ML-r2SCAN+rVV10 predicts that Pd(111) on TiSi2(001) (C54 structure) has an equilibrium interface separation deq of 1.95 Å. ML-r2SCAN+rVV10 predicts that Tl(0001) on SnO2(100) (rutile type) has an equilibrium interface separation deq of 2.13 Å.